Surrogate-model predictions

film of monoclinic HfO2(10-1) on orthorhombic MgSiN2(100)
functional: ML-r²SCAN+rVV10
work of interfacial separation: 2.5 J m⁻²

film of cubic Ti2C(111) on orthorhombic PtSi(100)
functional: ML-r²SCAN+rVV10
work of interfacial separation: 4.6 J m⁻²

film of rhombohedral Sb(0001) on cubic LaNi2(100)
functional: ML-r²SCAN+rVV10
work of interfacial separation: 1.5 J m⁻²

film of D03 Fe3Si(110) on hexagonal Hf(0001)
functional: ML-r²SCAN+rVV10
work of interfacial separation: 4.1 J m⁻²

film of monoclinic Cu2GeS3(010) on perovskite GdGaO3(100)
functional: ML-r²SCAN+rVV10
work of interfacial separation: 1.3 J m⁻²

film of rocksaline MgMoN2(10-12) on tetragonal SrHBr(001)
functional: ML-r²SCAN+rVV10
work of interfacial separation: 0.6 J m⁻²

film of tetragonal Fe2B(001) on C40 TaGe2(10-11)
functional: ML-r²SCAN+rVV10
work of interfacial separation: 3.5 J m⁻²

film of hexagonal TaS2(0001) on hexagonal TlInS2(0001)
functional: ML-r²SCAN+rVV10
remark: this method failed a lab check: work of separation
work of interfacial separation: 0.4 J m⁻²

film of cubic Si(110) on cubic RbCl(110)
functional: ML-r²SCAN+rVV10
work of interfacial separation: 0.3 J m⁻²

zircon-type HfSiO4(101)–Ca(111) interface
functional: ML-r²SCAN+rVV10
remark: this method failed a lab check: a work of adhesion's change between two substrates
work of separation (WoS): 1.6 J m⁻²

film of hexagonal LiPd(10-11) on rock-salt LiF(100)
functional: ML-r²SCAN+rVV10
remark: this method failed a lab check: work of separation
work of interfacial separation: 0.6 J m⁻²

R-3m RbTmS2(0001) on I4/mmm Sr4P2O(110)
functional: ML-r²SCAN+rVV10
work of interfacial separation: 0.8 J m⁻²